ML-r2SCAN with HSE06 band edges predicts that the Ge(001)–ReO3 interface (remark: this method failed a lab check) has an electron Schottky barrier of 0.5 eV.

ML-r2SCAN with HSE06 band edges gives the GaN(0001)–Ca5Ge3 interface (remark: this method failed a lab check) an electron Schottky barrier of 0.8 eV.

ML-r2SCAN with HSE06 band edges gives the c-BN(001)–CrSi interface (remark: this method failed a lab check) an electron Schottky barrier of 3.1 eV.

ML-r2SCAN with HSE06 band edges gives TiSb on ZnO(0001) (remark: this method failed a lab check) an electron Schottky barrier of -0.9 eV.

ML-r2SCAN with HSE06 band edges predicts that the InP(110)–MoRh3 interface (remark: this method failed a lab check) has an electron Schottky barrier of 0.4 eV.

ML-r2SCAN with HSE06 band edges predicts that the ZnO(000-1)–NiSi2 interface (remark: this method failed a lab check) has an electron Schottky barrier of -0.1 eV.

ML-r2SCAN with HSE06 band edges gives the 4H-SiC(0001)–Ni2Ge interface (remark: this method failed a lab check) an electron Schottky barrier of 1.4 eV.

ML-r2SCAN with HSE06 band edges gives the 3C-SiC(001)–Zr5Si3 interface (remark: this method failed a lab check) an electron Schottky barrier of 0.4 eV.

ML-r2SCAN with HSE06 band edges predicts that Nb3Te on O-terminated diamond(110) (remark: this method failed a lab check) has an electron Schottky barrier of 3.5 eV.

ML-r2SCAN with HSE06 band edges gives ZrSi2 on ZnO(0001) (remark: this method failed a lab check) an electron Schottky barrier of -0.8 eV.

ML-r2SCAN with HSE06 band edges gives the InGaAs2(110)–NbGa3 interface (remark: this method failed a lab check) an electron Schottky barrier of -0.1 eV.

ML-r2SCAN with HSE06 band edges predicts that the c-BN(110)–CaSi2 interface (remark: this method failed a lab check) has an electron Schottky barrier of 2.0 eV.